compound & space group & system & theory & solution energy relative to the elemental solute [eV] \\
\hline
Cr & Im-3m & dilute Sn solute & ML-r²SCAN & 1.06 \\
Pt & P6_3/mmc & dilute-limit Sb incorporation & ML-r²SCAN & -0.57 \\
bcc V & - & dilute-limit Bi incorporation & ML-r²SCAN & 0.64 \\
fcc Al & - & dilute-limit Au incorporation & ML-r²SCAN & -0.47 \\
Zr & P63/mmc & dilute Au solute & ML-r²SCAN & -0.70 \\
body-centered cubic Mo & - & dilute-limit Ru incorporation & ML-r²SCAN & 0.60 \\
Fe & Im-3m & dilute-limit Pd incorporation & ML-r²SCAN & 0.53 \\
Ir & Fm-3m & dilute-limit Cu incorporation & ML-r²SCAN & 0.48 \\
Cu & Fm-3m & dilute-limit Ge incorporation & ML-r²SCAN & 0.05 \\
body-centered cubic Nb & - & dilute-limit Rh incorporation & ML-r²SCAN & -1.41 \\
fcc Au & - & dilute-limit O incorporation & ML-r²SCAN & 1.18 \\
Sn & I4_1/amd & dilute-limit Nb incorporation & ML-r²SCAN & 1.62 \\
Ag & P63/mmc & dilute Ge solute & ML-r²SCAN & 0.40 \\
Pd & Fm-3m & dilute Sb solute & ML-r²SCAN & -1.73 \\
In & I4/mmm & dilute-limit Al incorporation & ML-r²SCAN & 0.55 \\